## α-In2Se3 monolayer (tetrahedral In down) supported on TiC(100)
ML-r2SCAN+rVV10 with HSE06 band edges results
remark: this method failed a lab check
electron barrier: 0.6 eV

## rhombohedral Al2MgN2 (R-3m, #166)
ML-r2SCAN results
electronic permittivity by r2SCAN: 6.1

## triclinic K2Np3O12Pa (P-1, #2)
ML-r2SCAN results
predicted band gap: 0.8 eV

## rhombohedral FeMn2O6Re (R3, #146)
ML-r2SCAN+U results
remark: without LO-TO splitting
top optical phonon: 727 cm-1

## tetragonal Ag4Mg2S6SeSn2Te (P4mm, #99), neutral Vac_{Ag} center, Ag-rich
ML-r2SCAN+rVV10 results
defect formation energy: 0.5 eV

## CaO2H2(0001) (P-3m1)/BaSe(100) (Fm-3m) interface
ML-r2SCAN+rVV10 with HSE06 band edges results
valence offset (film less substrate): -2.3 eV

## Dy2NbGa2Co3Si (F-43m)
ML-r2SCAN results
energy of formation: -0.4 eV/atom

## GaN(10-10) with a ZrPd3 overlayer
ML-r2SCAN results
interface energy: 1.3 J/m²